ML estimates for known or invented materials (not simulated directly)

[ML-r²SCAN] OsO2/SiGe(110) contact: interfacial energy = -4.02 J/m2
[ML-r²SCAN] ScCu2Ga/AlGaN2(0001) contact: interfacial energy = 0.02 J/m2
[ML-r²SCAN] Sm/AlSb(110) contact: interfacial energy = -1.90 J/m2
[ML-r²SCAN] YGe/AlP(110) contact: interfacial energy = -0.14 J/m2
[ML-r²SCAN] HfMo2 on InP(110): interfacial energy = 0.07 J/m2
[ML-r²SCAN] Ti2Ga3/SiGe(100) contact: interfacial energy = 0.82 J/m2
[ML-r²SCAN] MgPd/3C-SiC(100) contact: interfacial energy = 1.53 J/m2
[ML-r²SCAN] Ti4P3/AlN(10-10) contact: interfacial energy = 2.14 J/m2
[ML-r²SCAN] NbZn3/α-Ga2O3(0001) contact: interfacial energy = 0.89 J/m2
[ML-r²SCAN] Fe5Si3 on ZnO(000-1): interfacial energy = 0.94 J/m2
[ML-r²SCAN] Hf2Ga3/SiGe(100) contact: interfacial energy = 0.84 J/m2
[ML-r²SCAN] TaB2 on O-terminated diamond(001): interfacial energy = -3.27 J/m2
[ML-r²SCAN] Cr3Si/InP(100) contact: interfacial energy = 1.56 J/m2
[ML-r²SCAN] Ni2B/InAs(110) contact: interfacial energy = 1.27 J/m2
[ML-r²SCAN] α-FeSi2/InAlAs2(110) contact: interfacial energy = 1.81 J/m2
[ML-r²SCAN] RhSi/α-Ga2O3(0001) contact: interfacial energy = 0.71 J/m2
[ML-r²SCAN] CaSi2/H-terminated diamond(100) contact: interfacial energy = 0.89 J/m2
[ML-r²SCAN] Au3Cu/AlN(10-10) contact: interfacial energy = 1.92 J/m2
[ML-r²SCAN] PtAl2/F-terminated diamond(111) contact: interfacial energy = -4.30 J/m2
[ML-r²SCAN] LaSi/6H-SiC(0001) contact: interfacial energy = 1.82 J/m2
[ML-r²SCAN] ScPt3/α-Ga2O3(11-20) contact: interfacial energy = -0.22 J/m2
[ML-r²SCAN] YGa2/CdZnTe2(001) contact: interfacial energy = -0.04 J/m2
[ML-r²SCAN] RhSi/Ge(100) contact: interfacial energy = 1.16 J/m2
[ML-r²SCAN] TiAl3/InAlP2(001) contact: interfacial energy = 0.71 J/m2
[ML-r²SCAN] Mo2B/Si(111) contact: interfacial energy = 1.17 J/m2
[ML-r²SCAN] Au5Sn on diamond(111): interfacial energy = 3.56 J/m2
[ML-r²SCAN] YIr/β-Ga2O3(100) contact: interfacial energy = -2.92 J/m2
[ML-r²SCAN] IrSn/4H-SiC(000-1) contact: interfacial energy = 1.14 J/m2
[ML-r²SCAN] Nb/O-terminated diamond(111) contact: interfacial energy = -5.68 J/m2
[ML-r²SCAN] ScGa on Si(111), with segregated Cl: interfacial energy = -0.28 J/m2
[ML-r²SCAN] Co2Si/Si(100) contact, with Zr segregated at the interface: interfacial energy = 0.33 J/m2
[ML-r²SCAN] ScCu2Ga/c-BN(110) contact: interfacial energy = 2.84 J/m2